Surrogate-model predictions

With ML-estimated HSE06 hybrid DFT, we obtain for selenium incorporated on the carbon sublattice paired with an interstitial oxygen atom in 4H-SiC [P63mc] (remark: shallow levels aren't counted) a transition level above valence band (+2/0) of 1.42 eV.
With ML-predicted HSE06 hybrid DFT, we obtain for Be on Zr's site next to Cu on Zr's site in monoclinic ZrO2 [P21/c] (remark: shallow levels aren't counted) a transition level above valence band (+2/+1) of 0.37 eV.
With ML-predicted HSE06 hybrid DFT, we obtain for B on Hf's site next to Ti on Hf's site in monoclinic HfO2 [P21/c] (remark: shallow levels aren't counted) a transition level above valence band (0/-1) of 0.99 eV.
Calculations on oxygen incorporated on the nitrogen sublattice paired with yttrium incorporated on the aluminum sublattice in wurtzite AlN [P63mc] with ML-estimated HSE06 hybrid DFT (remark: shallow levels aren't counted) yield a transition level above valence band (0/-1) of 4.95 eV.
With ML-estimated HSE06 hybrid DFT, we obtain for sodium incorporated on the aluminum sublattice paired with an oxygen-site vacancy in θ-Al2O3 (remark: shallow levels aren't counted) a transition level above valence band (+2/+1) of 0.26 eV.
With estimated HSE06 hybrid DFT, we obtain for yttrium incorporated on the gallium sublattice paired with an interstitial iron atom in zinc-blende GaAs (remark: shallow levels aren't counted) a transition level above valence band (+1/0) of 0.76 eV.
With estimated HSE06 hybrid DFT, we obtain for selenium incorporated on the oxygen sublattice paired with an interstitial lithium atom in quartz (SiO2) [P3221] (remark: shallow levels aren't counted) a transition level above valence band (+1/-1) of 6.2 eV.
Calculations on sulfur incorporated on the oxygen sublattice paired with scandium incorporated on the aluminum sublattice in rhombohedral LaAlO3 [R-3c] with surrogate HSE06 hybrid DFT (remark: shallow levels aren't counted) yield a transition level above valence band (+6/+4) of 0.6 eV.
With ML-predicted HSE06 hybrid DFT, we obtain for Ti on In's site next to a vacancy of P in zinc-blende InP [F-43m] (remark: shallow levels aren't counted) a transition level above valence band (0/-1) of 1.16 eV.
With estimated HSE06 hybrid DFT, we obtain for Cd on Ga's site next to interstitial N in wurtzite GaN [P63mc] (remark: shallow levels aren't counted) a transition level above valence band (0/-1) of 2.66 eV.
Calculations on a zinc-site vacancy paired with an interstitial vanadium atom in zinc-blende ZnS [F-43m] with ML-estimated HSE06 hybrid DFT (remark: shallow levels aren't counted) yield a transition level above valence band (+1/0) of 0.43 eV.
Calculations on an interstitial fluorine atom paired with an interstitial manganese atom in diamond cubic Si with ML-predicted HSE06 hybrid DFT (remark: shallow levels aren't counted) yield a transition level above valence band (+2/+1) of 0.09 eV.
Calculations on carbon incorporated on the silicon sublattice paired with tin incorporated on the silicon sublattice in β-Si3N4 with ML-estimated HSE06 hybrid DFT (remark: shallow levels aren't counted) yield a transition level above valence band (+1/0) of 0.6 eV.